At the ML-r2SCAN meta-GGA level, ordered Sr0.5Ca0.5PdZn (space group No. 164) shows a plasmonic quality −ε1/ε2 at 633 nm of 0.56.

According to ML-r2SCAN meta-GGA, MgY2Ta3S6 (space group No. 12) has a plasmonic quality −ε1/ε2 at 633 nm of 0.00.

According to ML-r2SCAN meta-GGA, Sc4PtAl3 (space group P4/mmm) has a plasmonic quality −ε1/ε2 at 633 nm of 0.09.

According to ML-r2SCAN meta-GGA, Y2PtGa (space group No. 11) has a plasmonic quality −ε1/ε2 at 633 nm of 0.38.

According to ML-r2SCAN meta-GGA, BaSr2Pd7B2 (space group R-3m) has a plasmonic quality −ε1/ε2 at 633 nm of 0.08.

At the ML-r2SCAN meta-GGA level, MnIr2Al8 (space group No. 71) shows a plasmonic quality −ε1/ε2 at 633 nm of 0.01.

At the ML-r2SCAN+rVV10 level, PbPt2Te3 (space group No. 164) shows a plasmonic quality −ε1/ε2 at 633 nm of 0.03.

According to ML-r2SCAN meta-GGA, PdSc (space group No. 166) has a plasmonic quality −ε1/ε2 at 633 nm of 0.57.

At the ML-r2SCAN meta-GGA level, SrZn4Au (space group No. 51) shows a plasmonic quality −ε1/ε2 at 633 nm of 0.49.

At the ML-r2SCAN meta-GGA level, Zr34Sn21RhAu (space group No. 111) shows a plasmonic quality −ε1/ε2 at 633 nm of 0.01.

According to ML-r2SCAN meta-GGA, SrIr4As2 (space group No. 65) has a plasmonic quality −ε1/ε2 at 633 nm of 0.02.

At the ML-r2SCAN meta-GGA level, TaSn4Sc (space group No. 12) shows a plasmonic quality −ε1/ε2 at 633 nm of 0.07.

According to ML-r2SCAN meta-GGA, Ti2NbMo3 (space group No. 65) has a plasmonic quality −ε1/ε2 at 633 nm of 0.16.

At the ML-r2SCAN meta-GGA level, La6AuGa (space group No. 139) shows a plasmonic quality −ε1/ε2 at 633 nm of 0.55.

According to ML-r2SCAN meta-GGA, Ni2BiTe (space group No. 187) has a plasmonic quality −ε1/ε2 at 633 nm of 0.56.

According to ML-r2SCAN meta-GGA, Ag6InSn (space group P4/mmm) has a plasmonic quality −ε1/ε2 at 633 nm of 2.37.

According to ML-r2SCAN meta-GGA, La2W4C6N (space group Pmmn) has a plasmonic quality −ε1/ε2 at 633 nm of 0.00.

At the ML-r2SCAN+rVV10 level, InGe3Te4 (space group No. 44) shows a plasmonic quality −ε1/ε2 at 633 nm of 0.37.

According to ML-r2SCAN meta-GGA, MgZr3NiIr2Al2 (space group Amm2) has a plasmonic quality −ε1/ε2 at 633 nm of 0.02.

At the ML-r2SCAN meta-GGA level, Ti3Mo2Rh (space group P4/mmm) shows a plasmonic quality −ε1/ε2 at 633 nm of 0.22.

At the ML-r2SCAN meta-GGA level, Rh4PdAl4 (space group No. 152) shows a plasmonic quality −ε1/ε2 at 633 nm of 0.18.

According to ML-r2SCAN meta-GGA, Ge3Ir2Cu (space group No. 65) has a plasmonic quality −ε1/ε2 at 633 nm of 0.07.

According to ML-r2SCAN meta-GGA, Ba3Sn3Ir2RhAu3 (space group No. 194) has a plasmonic quality −ε1/ε2 at 633 nm of 0.09.

At the ML-r2SCAN meta-GGA level, RhPd4Cu4 (space group No. 139) shows a plasmonic quality −ε1/ε2 at 633 nm of 0.61.

At the ML-r2SCAN meta-GGA level, Pd2NiIr (space group No. 225) shows a plasmonic quality −ε1/ε2 at 633 nm of 0.93.

At the ML-r2SCAN meta-GGA level, Y3MgAl10Ni4Ge2 (space group No. 21) shows a plasmonic quality −ε1/ε2 at 633 nm of 0.02.

At the ML-r2SCAN meta-GGA level, Nb12MnAl3 (space group Pmmm) shows a plasmonic quality −ε1/ε2 at 633 nm of 0.25.

According to ML-r2SCAN meta-GGA, GePdCu (space group C2/m) has a plasmonic quality −ε1/ε2 at 633 nm of 0.42.

According to ML-r2SCAN meta-GGA, Sr2Ag5Cu5 (space group Pmmm) has a plasmonic quality −ε1/ε2 at 633 nm of 1.42.

According to ML-r2SCAN meta-GGA, Y2NiRhSi4 (space group No. 38) has a plasmonic quality −ε1/ε2 at 633 nm of 0.04.

According to ML-r2SCAN meta-GGA, Pd6Mn5Ge (space group No. 65) has a plasmonic quality −ε1/ε2 at 633 nm of 0.09.

At the ML-r2SCAN meta-GGA level, La3RhCu (space group No. 59) shows a plasmonic quality −ε1/ε2 at 633 nm of 0.30.